Compound, Theory, Remark, Young's modulus [GPa]
amorphous Hf39Ta32Al29 oxynitride with 20% N, ML-r²SCAN+rVV10, a learned potential made the glass, 146
amorphous Se72Sb16Sn12, ML-r²SCAN+rVV10, a learned potential made the glass, 18.7
amorphous HfO2-Ta2O5-SiO2 (molar ratio 65.9:22:12.2), ML-r²SCAN+rVV10, a learned potential made the glass, 116
amorphous La62Te21W17 oxide, ML-r²SCAN+rVV10, a learned potential made the glass, 59